Estimates, from a fitted model

# ML-estimated band-gap energy [electron volts]; ML-estimated Debye temperature [K]; ML-estimated Young's modulus [gigapascals]; ML-estimated compression modulus [GPa]
Li0.5Ag0.5SbTe2 | 0.42 176 43.1 35.8
In1.548Ga0.172As0.26S3 | 2.25 240 50 41.6
rhombohedral TlSbZnS (R3̄m, #166) | 0.67 185 49.0 47.9
R-3m SmSeI | 2.59 158 34.4 25.1
SrSiAg₂O₄ | 2.54 289 71 95
lithium gadolinium rubidium chloride LiGdRb₂Cl₆ | 6.07 206 28.6 23.4
Rb3CdSnBS6 | 2.63 177 25.5 20.3
KSb₃Te₂O₁₂ | 3.83 305 81 54
Dy4IBr3O4 | 4.86 219 63 43.5
Na6Si2Te7 | 2.02 155 20.2 18.8
strontium calcium vanadium oxide Sr₁.₉₆Ca₀.₀₄VO₄ | 0.26 488 175 134
YCaSi₄N₇ | 4.83 746 278 185
CuSbPbS0.87Se2.13 | 0.96 182 42.1 33.8
V₃K₅O₃F₁₄ | 3.42 261 29.0 20.7
K₃Ga₁.₈Al₁.₂Ge₇O₂₀ | 5.09 437 102 74
Na₆As₄Pb₃S₁₆ | 2.02 193 26.4 23.7